{"compound": "hexagonal ErPtSb", "space_group": "P63/mmc", "method": "ML-r2SCAN meta-GGA", "elastic modulus c12 [GPa]": 130}
{"compound": "orthorhombic Y2Pt3Si5", "space_group": "Ibam", "system": "neutral V_Pt defect, Pt-rich limit", "method": "ML-r2SCAN meta-GGA", "change in net magnetic moment [μ_B]": 0.00}
{"compound": "rhombohedral Hf4MnIr2", "space_group": "R-3m", "method": "ML-r2SCAN meta-GGA", "T_Debye [K]": 277}
{"compound": "hexagonal Ra4OBr6", "space_group": "P63mc", "method": "ML-r2SCAN+rVV10 and HSE06", "maximum longitudinal piezoelectric strain coefficient [pC/N]": 9.9}